Machine-learning estimates, not calculations

P6/mmm NbB₂(0001)/Pm3̄m TiIr₃(100) was studied in ML-r2SCAN+rVV10, where its work of separation per unit area equals 6.8 J m-2.

Within ML-r2SCAN+rVV10, Fm-3m TaN(100) on Fm-3m Na2O(110) (remark: this method failed a lab check: work of separation) is found to have a work of separation per unit area of 1.5 J m-2.